Machine-learning estimates, not calculations

Within estimated HSE06 hybrid DFT, C on N's site next to Mg on Si's site in beta-Si3N4 [P63/m] is found to have an association energy for C_N^+ + Mg_Si^0 + h⁺ -> (C_N-Mg_Si)^2+ (positive if bound) of 2.73 eV.